Within ML-r²SCAN+rVV10, a dilute Ca impurity in Sb (space group R-3m) is found to have a solution energy relative to the elemental solute of -1.09 eV.
Within ML-DFT-r2SCAN, a dilute Hf solute in Al (space group Fm-3m) is found to have a solution energy relative to the elemental solute of -1.09 eV.
A dilute Si impurity in Ag was studied in ML-DFT-r2SCAN, where its solution energy relative to the elemental solute equals 0.88 eV.
Within ML-DFT-r2SCAN, a dilute Y impurity in Pt is found to have a solution energy relative to the elemental solute of -3.85 eV.
A dilute Ca impurity in Rh was studied in ML-DFT-r2SCAN, where its solution energy relative to the elemental solute equals 0.47 eV.
A dilute Si impurity in Zr (space group P6/mmm) was studied in ML-DFT-r2SCAN, where its solution energy relative to the elemental solute equals -0.95 eV.
Within ML-DFT-r2SCAN, a dilute Pd impurity in Mo is found to have a solution energy relative to the elemental solute of 0.95 eV.
Within ML-DFT-r2SCAN, a dilute Fe impurity in Mg (space group Fm-3m) is found to have a solution energy relative to the elemental solute of 1.00 eV.
A dilute Al impurity in Sn (space group I41/amd) was studied in ML-DFT-r2SCAN, where its solution energy relative to the elemental solute equals 0.38 eV.
A dilute Cu impurity in La (space group P63/mmc) was studied in ML-DFT-r2SCAN, where its solution energy relative to the elemental solute equals 0.44 eV.